Task: estimate the ML-r²SCAN result for rhombohedral InAuS2 (space group R-3m, no. 166).
Answer: predicted band gap 1.2 eV

Task: estimate the ML-r²SCAN result for CaMg4Zn3Se2S6 (space group P-1).
Answer: predicted band gap 3.0 eV